| Formula | Symmetry | Theory | Remark | Result |
|---|---|---|---|---|
| NaSr2ReN4 | P-1 | ML-r²SCAN shifted to the HSE06 gap | - | birefringence Δn at 589 nm 0.07 |
| calcium strontium oxide (Ca$_3$SrO) | F-43m | ML-DFT (r2SCAN) | - | Young's modulus of elasticity 31 GPa |
| a-Fe$_{81}$B$_{12}$Co$_7$ | - | ML-DFT (r2SCAN) | a learned potential made the glass | average bond length d$_{avg}$ 2.52 Å |
| BaHfPO2 | Cmcm | ML-r²SCAN shifted to the HSE06 gap | - | birefringence Δn at 589 nm 0.7 |
| Na$_2$ZnGe$_2$Se$_6$ | Cc | ML-hybrid DFT (HSE06) | - | optical anisotropy Δn 0.13 |
| Ti6CTe2 | P-62m | ML-DFT (r2SCAN) | - | Im(ε) at 633 nm 22 |
| AuSiS | Pnma | ML-r²SCAN shifted to the HSE06 gap | - | direct absorption onset at α = 1 μm⁻¹ 1.4 eV |
| NiPd8Cu2 | C2/m | ML-DFT (r2SCAN) | - | highest plasma frequency ω$_p$ in any direction 4.5 eV |